Within ML-r2SCAN+rVV10, K2TaTeSe in No. 11 is found to have a formation energy of -0.89 eV/atom.

The (111) facet of Li7Zn7Sn7Ir2Os in No. 216 was studied in ML-r2SCAN+rVV10, where its surface energy equals 0.91 J m-2.

Within ML-hybrid DFT (HSE06), CsRbF2 in No. 62 is found to have a predicted energy gap of 7.42 eV.

The (100) facet of Mo3Fe20C6 in No. 225 was studied in ML-DFT (r2SCAN), where its surface energy equals 2.45 J m-2.

A neutral O monovacancy (V_O) in ThZrO4 in No. 15 (μ_O at the O-rich limit) was studied in ML-DFT (r2SCAN), where its formation energy equals 6.66 eV.

Within ML-DFT (r2SCAN), FeZn on amorphous HfSiO4 (remark: a learned potential made the glass) is found to have a W_sep (unrelaxed) of 0.54 J m-2.

MnAl3V2O10 in C2/m was studied in ML-DFT (r2SCAN), where its predicted energy gap equals 0.38 eV.

AlAs0.5Sb0.5/GaAs0.5625P0.4375 on InP(001) was studied in ML-HSE06 + spin-orbit coupling (remark: this method failed a lab check), where its hole barrier from AlAs0.5Sb0.5 into GaAs0.5625P0.4375 equals -0.13 eV.